# Surrogate-model predictions for known or invented materials (not first-principles results)

When PrZnH [#63] is calculated with ML-DFT (r2SCAN), the formation energy is -0.49 eV per atom.
We ran ML-r²SCAN+rVV10 on MgSn₃Br₈ [#166] and found that its formation energy is -1.02 eV per atom.
We ran ML-r²SCAN+rVV10 on MnAsSe₃ [#139] and found that its formation energy is -0.35 eV per atom.
We ran ML-hybrid DFT (HSE06) on Mg₇TiS₉ [#149] and found that its formation energy is -1.54 eV per atom.
We ran ML-DFT (r2SCAN) on Ni₃TcO₆ [#12] and found that its formation energy is -1.27 eV per atom.
When ZnCuNbOs₂O₈ [#36] is calculated with ML-hybrid DFT (HSE06), the formation energy is -1.43 eV per atom.
We ran ML-DFT (PBEsol) on Sc₂Mg₂Co [#5] and found that its formation energy is -0.14 eV per atom.
When C₃₄H₂₀ [#5] is calculated with ML-r²SCAN+rVV10, the formation energy is 0.09 eV per atom.